Estimated by a model fitted to DFT

Q: What does ML-predicted r2SCAN+rVV10 give for tetragonal Ca₄As₂O(001) covered by tetragonal Ir₃Si(001) (remark: this method failed a lab check: work of separation)?
A: The ideal work of separation (W_sep) is 2.1 J m-2.

Task: estimate the ML-predicted r2SCAN+rVV10 result for tetragonal TiGa₃(112) covered by C15 YRh₂(110).
Answer: ideal work of separation (W_sep) 3.5 J m-2

Q: What does ML-predicted r2SCAN+rVV10 give for cubic Cu₃TaSe₄(110) covered by orthorhombic V₂MoO₈(010)?
A: The ideal work of separation (W_sep) is 0.6 J m-2.

Q: What does ML-predicted r2SCAN+rVV10 give for B2 TiRe(110) covered by cubic YB₁₂(110)?
A: The ideal work of separation (W_sep) is 5.6 J m-2.